| formula | space group | theory | remark | result |
|---|---|---|---|---|
| amorphous Si66Sr26Ta8 oxynitride with 14% N | - | an ML model of a learned potential | - | density 3.49 g/cm³ |
| LuGe$_{4}$Te$_{8}$ | R$\bar{3}$m | ML-r2SCAN+rVV10 | - | bulk modulus 29.0 GPa |
| SrCu$_{2}$ | P6/mmm | ML-r2SCAN | - | plasma frequency 5.26 eV |
| Sn-terminated SrSnO$_{3}$(010)–Cu(111) interface | - | ML-r2SCAN+rVV10 | this method failed a lab check | work of separation 1.61 J/m² |